Estimates for ideal, clean interfaces

1. I4/mmm In(101) on Cmcm YSi(001): estimated r2SCAN+rVV10 work of separation 1.45 J/m²
2. Fd-3m ScNi2(111) grown on P63/mmc Ti2AlN(0001): estimated r2SCAN+rVV10 work of separation 4.95 J/m²
3. P4/mcc NbTe4(110) grown on Immm LiC(101): estimated r2SCAN+rVV10 (remark: this method failed a lab check: work of separation) work of separation 0.23 J/m²
4. I-42d CuBS2(101) grown on C2/m Gd3BiO3(001): estimated r2SCAN+rVV10 work of separation 1.11 J/m²
5. I4/mcm Hf2Si(101) grown on P63/mmc Hf3Al3C5(0001): estimated r2SCAN+rVV10 work of separation 2.85 J/m²
6. Fm-3m ScSb(100) grown on P63/mcm Zr5Si3(10-10): estimated r2SCAN+rVV10 work of separation 2.29 J/m²
7. Pmmn RuB2(110) grown on P4/mbm YB4(100): estimated r2SCAN+rVV10 work of separation 2.74 J/m²
8. P-3m1 Ag2F(10-10) grown on Pm-3m BaSnO3(110): estimated r2SCAN+rVV10 (remark: this method failed a lab check: work of separation) work of separation 1.74 J/m²